cubic zinc sulfide (110) with a trigonal MgO2H2 (0001) overlayer was studied in ML-r2SCAN+rVV10 with HSE06 band edges, where its valence offset (film less substrate) equals 1.25 eV.
Within ML-r2SCAN+rVV10 with HSE06 band edges, hexagonal tungsten diselenide (0001) with an orthorhombic strontium bismuth tantalate (100) overlayer, fit 2 is found to have a valence offset (film less substrate) of -2.93 eV.
tetragonal tantalum borate (110) with a rhombohedral KSmS2 (10-14) overlayer was studied in ML-r2SCAN+rVV10 with HSE06 band edges (remark: 4f levels left out), where its valence offset (film less substrate) equals 3.13 eV.
Within ML-r2SCAN+rVV10 with HSE06 band edges, P-43m Cu3TaSe4(110) on P-3m1 HfSe2(0001) is found to have a valence offset (film less substrate) of 0.49 eV.
cubic zinc gallate (100) with a cubic zinc selenide (100) overlayer, fit 2 was studied in ML-r2SCAN+rVV10 with HSE06 band edges, where its valence offset (film less substrate) equals 2.70 eV.
Within ML-r2SCAN+rVV10 with HSE06 band edges, C2/c SrAl4O7(001) on R-3 MgPSe3(0001) is found to have a valence offset (film less substrate) of -0.76 eV.
tetragonal hafnium oxide (100) with a rhombohedral RbHoO2 (10-14) overlayer was studied in ML-r2SCAN+rVV10 with HSE06 band edges (remark: 4f levels left out), where its valence offset (film less substrate) equals 0.05 eV.
Within ML-r2SCAN+rVV10 with HSE06 band edges, orthorhombic tantalum(V) nitride (001) with a trigonal magnesium chloride (0001) overlayer is found to have a valence offset (film less substrate) of -4.29 eV.
Within ML-r2SCAN+rVV10 with HSE06 band edges, cubic calcium fluoride (110) with a hexagonal CaAgAs (10-10) overlayer is found to have a valence offset (film less substrate) of 6.82 eV.
Within ML-r2SCAN+rVV10 with HSE06 band edges, tetragonal scandium vanadate (100) with a cubic indium phosphide (110) overlayer is found to have a valence offset (film less substrate) of 3.18 eV.
Within ML-r2SCAN+rVV10 with HSE06 band edges, gallium selenide (0001) (P63/mmc) with a rhombohedral Bi2Te2S (0001) overlayer is found to have a valence offset (film less substrate) of 0.09 eV.
orthorhombic zinc orthostannate (100) [spinel (110)] with a tetragonal zinc phosphide (101) overlayer was studied in ML-r2SCAN+rVV10 with HSE06 band edges, where its valence offset (film less substrate) equals 2.38 eV.
Within ML-r2SCAN+rVV10 with HSE06 band edges, monoclinic gallium(III) selenide (010) with a rhombohedral boron suboxide (0001) overlayer is found to have a valence offset (film less substrate) of -1.19 eV.
Within ML-r2SCAN+rVV10 with HSE06 band edges, I41/amd TiO2(112) on P-31m CdAs2O6(10-10) is found to have a valence offset (film less substrate) of 1.00 eV.
P3221 SiO2(01-11) on Fd-3m MgAl2O4(111) was studied in ML-r2SCAN+rVV10 with HSE06 band edges, where its valence offset (film less substrate) equals -1.42 eV.
Within ML-r2SCAN+rVV10 with HSE06 band edges, Fm-3m RbI(100) on Pbam Pb3O4(110) is found to have a valence offset (film less substrate) of -0.40 eV.